Surrogate-model predictions

the monoclinic BaBiO3(111)/chalcopyrite MgGeAs2(001) interface was studied in ML-predicted r2SCAN+rVV10, where its work of separation equals 2.19 J/m².

La(111) on Zr-ended CaZrO3(010) (orthorhombic perovskite structure) was studied in ML-predicted r2SCAN+rVV10 (remark: this method failed a lab check: a work of adhesion's change between two substrates), where its work of separation equals 1.55 J/m².

the trigonal TiS2(0001)/hexagonal InN(10-10) interface was studied in ML-predicted r2SCAN+rVV10, where its work of separation equals 0.77 J/m².

Within ML-predicted r2SCAN+rVV10, C2/m TiO(20-1) on Fm-3m InTe(111) is found to have a work of separation of 1.68 J/m².

Within ML-predicted r2SCAN+rVV10, the tetragonal CrO2(110)/orthorhombic VB(010) interface is found to have a work of separation of 4.05 J/m².

the rock-salt PaAs(100)/tetragonal ZnSnP2(110) interface was studied in ML-predicted r2SCAN+rVV10 (remark: this method failed a lab check: work of separation), where its work of separation equals 1.38 J/m².

the monoclinic HfZrO4(001) [ferroelectric hafnia (100)]/cubic Rb2Te(110) interface was studied in ML-predicted r2SCAN+rVV10, where its work of separation equals 0.52 J/m².

Within ML-predicted r2SCAN+rVV10, the cubic ZrRu(100)/hexagonal Nb2AlC(0001) interface is found to have a work of separation of 5.43 J/m².

Within ML-predicted r2SCAN+rVV10, the hexagonal V2AlC(0001)/tetragonal PtS(101) interface (remark: this method failed a lab check: work of separation) is found to have a work of separation of 3.71 J/m².

Within ML-predicted r2SCAN+rVV10, the cubic V3Ge(111)/tetragonal Ta3B2(110) interface is found to have a work of separation of 5.18 J/m².

Within ML-predicted r2SCAN+rVV10, the tetragonal TiAl(001)/orthorhombic Pd3S(001) interface is found to have a work of separation of 4.48 J/m².

Within ML-predicted r2SCAN+rVV10, Fm-3m LaTe(100) on Pm-3m BaNbO3(100) is found to have a work of separation of 1.17 J/m².